{"compound": "La4Ni3O8 (La438)", "space_group": "I4/mmm", "system": "La vacancy hopping, ion charge: 3, path: the easiest", "method": "ML-r2SCAN+U on a learned potential's paths", "migration barrier [eV]": 3.4}
{"compound": "Hf2TaMoB4", "space_group": "P63/mmc", "system": "(10-10) surface", "method": "ML-RPBE", "adsorption energy of H by RPBE [eV]": -1.0}
{"compound": "R-3m Ba2NF(01-12) on R-3m Sr3P2O8(0001)", "method": "ML-r2SCAN+rVV10", "remark": "this method failed a lab check", "work of separation [J/m²]": 0.8}
{"compound": "ZrC(001)–Al(111) interface", "method": "ML-r2SCAN+rVV10", "remark": "this method failed a lab check", "work of separation [J/m²]": 2.1}
{"compound": "Ba3Pr3PAu2S9", "space_group": "P21", "system": "at 300 K", "method": "ML-r2SCAN+rVV10", "isotopically pure lattice thermal conductivity [W/(m K)]": 1.0}
{"compound": "amorphous La0.7Si0.3O1.65 deposited on Ge", "method": "ML-r2SCAN with hybrid band edges, after melting in r2SCAN", "remark": "this method failed a lab check", "electron barrier [eV]": 3.2}
{"compound": "ZnAu2O4", "space_group": "C2221", "system": "(001) surface", "method": "ML-r²SCAN", "surface energy [J/m2]": 1.0}
{"compound": "cubic PrH2(111)/tetragonal Ba4Sb2O(001) stack", "method": "ML-r2SCAN+rVV10", "remark": "this method failed a lab check", "work of separation [J/m²]": 0.6}
{"compound": "Al3PdRh2Ti3", "space_group": "P-62m", "method": "ML-r²SCAN", "predicted band gap [eV]": 0.0}
{"compound": "Sr4Pd5Ba2", "space_group": "Fmmm", "method": "ML-r²SCAN", "predicted band gap [eV]": 0.0}
{"compound": "amorphous P0.7Al0.3O2.2 deposited on 4H-SiC", "method": "ML-r2SCAN with hybrid band edges", "remark": "a learned potential made the glass; this method failed a lab check", "electron barrier [eV]": 3.8}
{"compound": "ZnIn2GeAs4", "space_group": "Pmn21", "system": "(120) surface", "method": "ML-r²SCAN", "surface energy [J/m2]": 0.5}
{"compound": "W", "space_group": "Im-3m", "system": "dilute Se solute", "method": "ML-r²SCAN", "heat of solution from its element [eV]": 3.0}
{"compound": "Rh(111) on LiYF4(112) (scheelite structure)", "method": "ML-r2SCAN+rVV10 with HSE06 band edges", "electron barrier [eV]": 4.6}
{"compound": "P212121 BaSiO3(001) on P4mm PbTiO3(100)", "method": "ML-r2SCAN+rVV10 with HSE06 band edges", "valence offset (film less substrate) [eV]": -1.6}
{"compound": "In0.5Al0.4375Ga0.0625As/InAs heterojunction grown on In0.875Al0.125As(001)", "method": "ML-HSE06 + spin-orbit coupling", "remark": "this method failed a lab check", "hole barrier from the first layer into the second [eV]": -0.1}